| Formula | Symmetry | Case | Theory | Remark | Result |
|---|---|---|---|---|---|
| Fe3VP4O16 | Pm, monoclinic | - | ML-r2SCAN+U | - | G-modulus 53 GPa |
| LiScSb4O8 | P-4b2 | - | ML-r2SCAN+rVV10 | - | electron effective mass 0.93 m_e |
| CuPd(110) on Zr-ended CaZrO3(010) (orthorhombic perovskite structure) | - | - | ML-r2SCAN+rVV10 | this method failed a lab check | work of separation W_sep 1.42 J m-2 |
| Sn3Ca2GeP4 | R-3m, rhombohedral | (10-14) slab | ML-DFT-r2SCAN | - | electron work function 4.02 eV |
| V16Ni4Cu3PbO48 | C2, monoclinic | - | ML-r2SCAN+U | - | hole effective mass 18.5 m_e |
| BaCa5Te6 | Cc | F on Te's site, in the growth that favours it most | ML-r2SCAN with HSE06 band edges | further charges may be stable | energy of defect formation with the Fermi level at the gap centre 0.60 eV |
| Sn2P5O15 | Pc, monoclinic | - | ML-DFT-r2SCAN | - | estimated band-gap energy 0.94 eV |
| AcCrO3 (actinium chromium oxide) | Pnma, orthorhombic | - | ML-r2SCAN+U and HSE06 | - | static dielectric constant κ 21.2 |
| Ba3MgNb2O9(11-20) contacted by hexagonal Co(0001) | - | - | ML-r2SCAN+rVV10 with HSE06 band edges | this method failed a lab check | n-SBH 0.47 eV |
| Cr4Gd4SiO20 | I4_1/amd, tetragonal | - | ML-DD-r2SCANH with spin-orbit coupling | - | estimated band-gap energy 4.42 eV |
| amorphous Si93La7 oxynitride with 21% N | - | - | ML-DFT-r2SCAN | a learned potential made the glass | energy of formation (E_form) -2.50 eV/atom |
| Fm-3m Cu(100) on P213 RuSi(100) | - | - | ML-r2SCAN+rVV10 | this method failed a lab check | work of separation W_sep 3.35 J m-2 |
| InMgSiN3 | P6_1, hexagonal | temperature: 300 K | ML-DFT-r2SCAN | - | isotopically pure κph 29.9 W/(m·K) |
| Cu(100) with a Cu2S(100) overlayer, lattice match 3 | - | - | ML-r2SCAN+rVV10 | this method failed a lab check | work of separation W_sep 1.78 J m-2 |
| amorphous Al0.72Si0.28O0.98N0.44 | - | - | ML-r2SCAN+rVV10 | a learned potential made the glass | Young modulus 171 GPa |
| AlSrSbO5 | C2/c, monoclinic | - | ML-DFT-HSE06 | - | ion-clamped dielectric constant 3.16 |
| intermetallic Zr7Ni3 | P6_3mc, hexagonal | - | ML-DFT-r2SCAN | - | G-modulus 28.4 GPa |
| Sr2Ge2Si | P-3m1, trigonal | - | ML-DFT-r2SCAN | - | G-modulus 26.6 GPa |
| Al0.8125Ga0.1875As0.125Sb0.875/In0.8125Ga0.1875As on GaSb(001) | - | - | ML-HSE06 + SOC | this method failed a lab check | Ev(Al0.8125Ga0.1875As0.125Sb0.875) - Ev(In0.8125Ga0.1875As) 0.13 eV |
| PdSb (palladium antimonide) | Cmcm, orthorhombic | (0 1 0) slab | ML-r2SCAN+rVV10 | - | electron work function 4.73 eV |
| HfSiTc3Ge2O14 | P-1 | - | ML-DFT-r2SCAN | without LO-TO splitting | highest Γ-point phonon frequency 856 cm^-1 |
| intermetallic VRuPt2 | Pmmn, orthorhombic | (0 0 1) slab | ML-r2SCAN+rVV10 | - | γ_surf 2.54 J m-2 |
| AcNiC2 (actinium nickel carbide) | P4/nmm, tetragonal | neutral Ni monovacancy, in the nickel-rich limit | ML-DFT-r2SCAN | - | E_form 0.82 eV |
| PbTiO3/YSc0.75In0.25O3 on KNb0.75Sb0.25O3(001) | - | - | an ML model of a dielectric-dependent hybrid + SOC | this method failed a lab check | Ec(YSc0.75In0.25O3) - Ec(PbTiO3) 3.07 eV |
| Mg3CdSe4 (magnesium cadmium selenide) | Pmn2_1, orthorhombic | temperature: 300 | ML-DFT-r2SCAN | - | Tr(κL)/3 of the isotopically pure material at 300 K (BTE, r2SCAN functional) 7.3 W/(m·K) |
| intermetallic TiZnGa2 | P4_2/mmc, tetragonal | - | ML-DFT-r2SCAN | - | Drude plasma energy ħΩ_p 5.03 eV |
| SrPt2Ge3 (strontium platinum germanide) | Cmcm, orthorhombic | - | ML-DFT-r2SCAN | - | formation energy -0.64 eV/atom |
| Fe2Cd3P2O11 | P1, triclinic | - | ML-r2SCAN+rVV10, quasi-harmonic to first order | - | average linear CTE at 300 K (r2SCAN) 6.0 ppm/K |
| Fe(110) on Pd2Si(10−11) (Fe2P type) | - | - | ML-r2SCAN+rVV10 | this method failed a lab check | work of separation W_sep 3.41 J m-2 |
| Rb2TeCl6(111) on GeSe(100) | - | - | ML-r2SCAN+rVV10 with HSE06 band edges | - | Ev(Rb2TeCl6) - Ev(GeSe) -1.88 eV |
| GdSeI | Pmmn, orthorhombic | - | ML-DFT-HSE06 | - | estimated band-gap energy 3.20 eV |
| ZrCr2 deposited on CdSe(0001) | - | - | ML-r2SCAN with HSE06 band edges | this method failed a lab check | n-SBH -0.48 eV |